Machine-learning estimates, not calculations

{"compound": "PbF4(001)/SrHfO3(101) interface", "method": "ML-predicted r²SCAN+rVV10", "work of separation (WoS) [J m-2]": 1.45}
{"compound": "NiMnSb(100)/NdCd(110) interface", "method": "ML-predicted r²SCAN+rVV10", "work of separation (WoS) [J m-2]": 2.59}
{"compound": "YAlO3(110)/K2Te(111) interface", "method": "ML-predicted r²SCAN+rVV10", "work of separation (WoS) [J m-2]": 0.72}
{"compound": "CsAu(100)/ZnTe(110) interface", "method": "ML-predicted r²SCAN+rVV10", "work of separation (WoS) [J m-2]": 0.64}
{"compound": "Li2S(110)/SrSnO3(001) interface", "method": "ML-predicted r²SCAN+rVV10", "work of separation (WoS) [J m-2]": 1.37}
{"compound": "Ti3B4(001)/CaSc2O4(100) interface", "method": "ML-predicted r²SCAN+rVV10", "remark": "this method failed a lab check: work of separation", "work of separation (WoS) [J m-2]": 1.33}
{"compound": "V3B4(001)/Mo2GaC(10-12) interface", "method": "ML-predicted r²SCAN+rVV10", "work of separation (WoS) [J m-2]": 5.07}
{"compound": "TbHg(100)/AlTi4N3(0001) interface", "method": "ML-predicted r²SCAN+rVV10", "work of separation (WoS) [J m-2]": 3.41}
{"compound": "TiW(111) [bcc (111)]/RbHoS2(0001) interface", "method": "ML-predicted r²SCAN+rVV10", "remark": "this method failed a lab check: work of separation", "work of separation (WoS) [J m-2]": 0.77}
{"compound": "CuCl(111)A/hexagonal ZnS(0001)A [4H polytype] interface", "method": "ML-predicted r²SCAN+rVV10", "work of separation (WoS) [J m-2]": 1.3}
{"compound": "Co(0001) coating on wurtzite-structured GaN(10−10)", "method": "ML-predicted r²SCAN+rVV10", "remark": "this method failed its lab check", "interfacial cleavage energy [J m-2]": 2.42}
{"compound": "ScTe(10-10)/Mn2Au(110) interface", "method": "ML-predicted r²SCAN+rVV10", "work of separation (WoS) [J m-2]": 0.92}
{"compound": "Ni2In3(10-10)/TaP(001) interface", "method": "ML-predicted r²SCAN+rVV10", "work of separation (WoS) [J m-2]": 3.71}
{"compound": "Mo3Ge(100)/hexagonal CdS(11-20) interface", "method": "ML-predicted r²SCAN+rVV10", "remark": "this method failed a lab check: work of separation", "work of separation (WoS) [J m-2]": 2.02}
{"compound": "Fm-3m Co(110) on Pnma PtGe(001)", "method": "ML-predicted r²SCAN+rVV10", "work of separation (WoS) [J m-2]": 3.14}
{"compound": "Ru(10-11)/Cu3AsS4(010) interface", "method": "ML-predicted r²SCAN+rVV10", "remark": "this method failed a lab check: work of separation", "work of separation (WoS) [J m-2]": 3.02}
{"compound": "Na(111)/Ta3AlC2(0001) interface", "method": "ML-predicted r²SCAN+rVV10", "work of separation (WoS) [J m-2]": 1.4}
{"compound": "P-3m1 ZrSe2(0001) on P63/mmc BaAgP(0001)", "method": "ML-predicted r²SCAN+rVV10", "work of separation (WoS) [J m-2]": 0.73}
{"compound": "Re(10-10)/AlB2-type YSi2(10-11) interface", "method": "ML-predicted r²SCAN+rVV10", "work of separation (WoS) [J m-2]": 3.57}
{"compound": "RuO2(100)/Ti2GaC(10-10) interface", "method": "ML-predicted r²SCAN+rVV10", "work of separation (WoS) [J m-2]": 2.77}
{"compound": "Fm-3m Mg2Si(111) on P63/mmc WSe2(0001)", "method": "ML-predicted r²SCAN+rVV10", "work of separation (WoS) [J m-2]": 0.48}
{"compound": "Fd-3m Si(110) on Pnma Ca3SiO(100)", "method": "ML-predicted r²SCAN+rVV10", "work of separation (WoS) [J m-2]": 1.88}
{"compound": "KH(100)/K2Te(110) interface", "method": "ML-predicted r²SCAN+rVV10", "work of separation (WoS) [J m-2]": 0.26}
{"compound": "P-3m1 BaMg2Bi2(0001) on P63/mmc LiNbO2(0001)", "method": "ML-predicted r²SCAN+rVV10", "work of separation (WoS) [J m-2]": 0.6}